Surrogate-model predictions:

1. V3Sc on amorphous Al2O3 with 2 O/nm² between them: ML-r2SCAN meta-GGA (remark: a learned potential made the glass) unrelaxed work of separation 3.5 J/m²
2. Mn(BF4)2 (manganese(II) tetrafluoroborate) [C2/m]: ML-r2SCAN+U hole mass 23 m_e
3. CaCuIn2 [Cmcm]: ML-r2SCAN meta-GGA bulk modulus 58 GPa
4. TlCu2Se3 [C2/m]: ML-HSE06 hybrid DFT estimated band gap 0.0 eV
5. Na4MgP2 [R-3m]: ML-r2SCAN+rVV10 hole mass 1.6 m_e
6. Hf2Ta5V4Mo3C9 [Pnnm]: ML-r2SCAN meta-GGA estimated band gap 0.0 eV
7. ThTa2O7 [C2/m]: ML-r2SCAN meta-GGA formation energy -3.4 eV per atom
8. Ge3Se5F2 [P21]: ML-HSE06+D3 estimated band gap 2.5 eV
9. Pd in Au at 500 K: ML-r2SCAN meta-GGA free energy of segregation to grain boundaries -0.1 eV
10. Nb10Cu3Mo5 [Pmm2]: ML-r2SCAN meta-GGA phonon-limited resistivity at 300 K 47 μΩ cm
11. RbZnInTe3 [P21/c]: ML-HSE06 hybrid DFT estimated band gap 2.0 eV
12. interface of InGaP (In fraction 0.5) with ZnMgSe (Zn fraction 0.8125) on a (110) ZnS0.5Te0.5 substrate: ML-HSE06 + SOC (remark: this method failed a lab check) electron barrier from the first layer into the second 0.1 eV
13. interface between Mo3Sn and HfO2: ML-r2SCAN meta-GGA (remark: a learned potential made the glass) unrelaxed work of separation 1.0 J/m²
14. Ba2Pb2Se3 [Pnma], neutral Se vacancy, Se-rich: ML-r2SCAN+rVV10 formation energy 3.0 eV
15. Nb3Ag5 [C2/m]: ML-r2SCAN meta-GGA formation energy 0.1 eV per atom
16. ScNiGa2/AlSb(001) interface: ML-r2SCAN meta-GGA interface energy 0.7 J/m²
17. ScGe3N5 [P63/mmc]: ML-GW (G0W0@r2SCAN) estimated band gap 2.7 eV
18. Na2SrCdAs2 [Pmc21], (100) surface: ML-r2SCAN+rVV10 ionization energy 2.9 eV
19. V2Ta2N3 [C2/m], (31-1) surface: ML-r2SCAN meta-GGA work function 3.3 eV
20. (100) CrSbF8 surface [Pnma]: ML-r2SCAN+rVV10 surface energy 0.3 J/m²
21. interface of InGaAs (In fraction 0.5625) with AlPSb (Sb fraction 0.625) on a (110) GaAs0.3125Sb0.6875 substrate: ML-HSE06 + SOC (remark: this method failed a lab check) hole barrier from the first layer into the second 0.0 eV
22. interface of In0.125Al0.125Ga0.75As0.125P0.875 with In0.1875Ga0.8125As0.875P0.125 on a (001) Si0.96875Sn0.03125 substrate: ML-HSE06 + SOC (remark: this method failed a lab check) hole barrier from the first layer into the second -0.6 eV
23. (Al2O3)0.94(Sc2O3)0.06 glass: ML-r2SCAN with HSE06's shift (remark: a learned potential made the glass; this method failed a lab check) estimated Tauc gap 5.8 eV
24. MnScSe2Br [Pnma]: ML-HSE06 hybrid DFT estimated band gap 2.4 eV
25. BaMg2Bi2(10-11) on an InGaSb2(100) [zincblende (110)] substrate: ML-r2SCAN+rVV10 (remark: this method failed a lab check) work of separation 0.5 J/m²
26. Bi2(SO3)3 [P21/c]: ML-r2SCAN meta-GGA static dielectric constant 21
27. 41SnO2·38ZnO·21TeO2 glass: ML-r2SCAN+rVV10 (remark: a learned potential made the glass) formation energy -1.6 eV/atom
28. amorphous As31Si11Se34Te24: an ML model of a learned potential density 4.3 g/cm³
29. Bi2OSe2 [C2/m], 300 K: ML-r2SCAN meta-GGA isotopically pure lattice thermal conductivity 1.8 W/(m K)
30. interface of BaSnO3 with KNbO3 on a (001) La0.5Y0.5Sc0.75Lu0.25O3 substrate: an ML model of a dielectric-dependent hybrid + SOC (remark: this method failed a lab check) electron barrier from the first layer into the second -0.1 eV
31. Hf3Al3V3CoAg2 [R3m]: ML-r2SCAN meta-GGA bulk modulus 124 GPa
32. KMnHPo [P3m1]: ML-HSE06 hybrid DFT estimated band gap 2.4 eV